Machine-learning estimates, not calculations

{"compound": "HoTl(110)/TcP3(100) junction", "method": "ML-r²SCAN+rVV10", "remark": "this method failed a lab check: work of separation", "ideal work of separation (W_sep) [J/m2]": 2.3}
{"compound": "hexagonal cobalt(10-10)/rubidium fluoride (100) junction", "method": "ML-r²SCAN+rVV10", "remark": "this method failed a lab check: work of separation", "ideal work of separation (W_sep) [J/m2]": 0.5}
{"compound": "F-43m GaN(100) on I-42d ZnSnSb2(100)", "method": "ML-r²SCAN+rVV10", "ideal work of separation (W_sep) [J/m2]": 2.5}
{"compound": "MgMoN2(10-10)/MgBe2N2(0001) junction", "method": "ML-r²SCAN+rVV10", "ideal work of separation (W_sep) [J/m2]": 1}
{"compound": "P63/mmc MoS2(0001) on Fm-3m Rb2S(110)", "method": "ML-r²SCAN+rVV10", "ideal work of separation (W_sep) [J/m2]": 0.3}
{"compound": "platinum digermanide (110)/molybdenum digermanide (100) junction", "method": "ML-r²SCAN+rVV10", "ideal work of separation (W_sep) [J/m2]": 2.2}
{"compound": "vanadium(110)/lead telluride (100) junction", "method": "ML-r²SCAN+rVV10", "remark": "this method failed a lab check: work of separation", "ideal work of separation (W_sep) [J/m2]": 2.3}
{"compound": "Fddd TiSi2(111) on Fm-3m Ca(111)", "method": "ML-r²SCAN+rVV10", "ideal work of separation (W_sep) [J/m2]": 2}
{"compound": "Cu3Sn(001)/Nb4AlC3(0001) junction", "method": "ML-r²SCAN+rVV10", "ideal work of separation (W_sep) [J/m2]": 3.5}
{"compound": "P42/n Zr3Ge(100) on R-3m NaYS2(10-14)", "method": "ML-r²SCAN+rVV10", "remark": "this method failed a lab check: work of separation", "ideal work of separation (W_sep) [J/m2]": 1.4}
{"compound": "P63/mmc Zr(10-11) on P63/mmc MnAs(10-10)", "method": "ML-r²SCAN+rVV10", "ideal work of separation (W_sep) [J/m2]": 3.2}
{"compound": "titanium dioxide (100) (P42/mnm)/lanthanum yttrium oxide (100) junction", "method": "ML-r²SCAN+rVV10", "ideal work of separation (W_sep) [J/m2]": 1.3}
{"compound": "Bi2Al4O9(010)/La2TiO5(100) junction", "method": "ML-r²SCAN+rVV10", "ideal work of separation (W_sep) [J/m2]": 0.7}
{"compound": "V6Si5(010)/iridium trifluoride (10-14) junction", "method": "ML-r²SCAN+rVV10", "remark": "this method failed a lab check: work of separation", "ideal work of separation (W_sep) [J/m2]": 4.7}
{"compound": "Ti5Al2C3(0001)/magnesium germanium phosphide (110) junction", "method": "ML-r²SCAN+rVV10", "remark": "this method failed a lab check: work of separation", "ideal work of separation (W_sep) [J/m2]": 3.2}
{"compound": "Ba2NF(0001)/thallium antimony telluride (01-12) junction", "method": "ML-r²SCAN+rVV10", "ideal work of separation (W_sep) [J/m2]": 0.5}
{"compound": "P63/mmc Mg(10-10) on Cmcm ZrTe5(010)", "method": "ML-r²SCAN+rVV10", "ideal work of separation (W_sep) [J/m2]": 0.8}
{"compound": "calcium(001)/silica(100) (rutile type) interface", "method": "ML-r²SCAN+rVV10", "remark": "this method failed a lab check: a work of adhesion's change between two substrates", "separation work [J/m2]": 0.9}
{"compound": "PtIn2(111)/SRO(010) junction", "method": "ML-r²SCAN+rVV10", "ideal work of separation (W_sep) [J/m2]": 1.8}
{"compound": "Nb6C5(11-1)/dimolybdenum boride (211) junction", "method": "ML-r²SCAN+rVV10", "ideal work of separation (W_sep) [J/m2]": 4}
{"compound": "osmium(0001)/CaGeN2(100) junction", "method": "ML-r²SCAN+rVV10", "remark": "this method failed a lab check: work of separation", "ideal work of separation (W_sep) [J/m2]": 3.3}
{"compound": "P42/mnm TiO2(100) on R-3m LiRhO2(10-14)", "method": "ML-r²SCAN+rVV10", "ideal work of separation (W_sep) [J/m2]": 1.1}
{"compound": "YZn(110)/Pt2Ge3(201) junction", "method": "ML-r²SCAN+rVV10", "ideal work of separation (W_sep) [J/m2]": 2.8}
{"compound": "lanthanum antimonide (100)/indium(001) junction", "method": "ML-r²SCAN+rVV10", "ideal work of separation (W_sep) [J/m2]": 0.9}
{"compound": "indium(110)/LaCuO2(11-20) junction", "method": "ML-r²SCAN+rVV10", "remark": "this method failed a lab check: work of separation", "ideal work of separation (W_sep) [J/m2]": 0.7}
{"compound": "LaCuO2(11-20)/triclinic HZO(110) [baddeleyite (110)] junction", "method": "ML-r²SCAN+rVV10", "ideal work of separation (W_sep) [J/m2]": 1.6}
{"compound": "I-42d CdSiAs2(110) on Fm-3m CdF2(111)", "method": "ML-r²SCAN+rVV10", "ideal work of separation (W_sep) [J/m2]": 0.6}
{"compound": "Mg2NF(001)/germanium(110) junction", "method": "ML-r²SCAN+rVV10", "ideal work of separation (W_sep) [J/m2]": 0.9}
{"compound": "trimolybdenum silicide (111)/Nb4O5(201) junction", "method": "ML-r²SCAN+rVV10", "ideal work of separation (W_sep) [J/m2]": 3}
{"compound": "Fm-3m Co2FeAl(100) on Pm-3m UO3(100)", "method": "ML-r²SCAN+rVV10", "remark": "this method failed a lab check: work of separation", "ideal work of separation (W_sep) [J/m2]": 2.2}
{"compound": "zirconium monosulfide (001)/tellurium trioxide (01-12) junction", "method": "ML-r²SCAN+rVV10", "remark": "this method failed a lab check: work of separation", "ideal work of separation (W_sep) [J/m2]": 3.7}
{"compound": "Pt3Sn(111)/anti-CdI2-type diniobium carbide (01−12) interface", "method": "ML-r²SCAN+rVV10", "remark": "this method has passed no lab check, and failed one on pairs that react", "separation work [J/m2]": 3.8}